Neural-network predictions for known or invented materials (not first-principles results):

Cu3Au(111) on C(111) (diamond structure) by ML-r2SCAN+rVV10 (remark: this method failed a lab check) => Young contact angle θ_Y 106 degrees
interface between Ca(111) and WSi2(101) by ML-r2SCAN+rVV10 (remark: this method failed a lab check) => Young contact angle θ_Y 0 degrees
interface between Ag(001) and CaZrO3(001) by ML-r2SCAN+rVV10 (remark: this method failed a lab check) => Young contact angle θ_Y 111 degrees
Pb(111) on V-ended V2AlC(0001) (211 MAX structure) by ML-r2SCAN+rVV10 (remark: this method failed a lab check) => Young contact angle θ_Y 0 degrees